Approximate values from a learned model for materials that may not exist.

According to ML-DFT (r2SCAN), Nb2Ga2Ge2C (I4/mmm) has a C12 of 92 GPa. According to ML-DFT (r2SCAN), Ti3ZnCa4O12 (#229) has a C12 of 103 GPa. According to ML-DFT (r2SCAN), Pt8AgCuTi6La4 (#111) has a C12 of 109 GPa. According to ML-DFT (r2SCAN), Ag12Ga4Sc4Ge (#5) has a C12 of 76 GPa. According to ML-r²SCAN+rVV10 and HSE06, MnNa6Te4 (#186) has a C12 of 19 GPa. At the ML-r²SCAN+U+rVV10 level, C6H18Br2O10Al2V2 (#14) shows a C12 of 12 GPa. According to ML-DFT (r2SCAN), RbV2SbO8 (Pnma) has a C12 of 20 GPa. According to ML-DFT (r2SCAN), Mg2SiN3 (#36) has a C12 of 110 GPa. At the ML-r²SCAN+rVV10 level, AgIrIn6 (#12) shows a C12 of 49 GPa. At the ML-DFT (r2SCAN) level, PrVCuNi2Sn3 (R3) shows a C12 of 70 GPa. At the ML-DFT (r2SCAN) level, Ta2PtO6 (#53) shows a C12 of 116 GPa. At the ML-DFT (r2SCAN) level, Al2GeS4 (#164) shows a C12 of 34 GPa.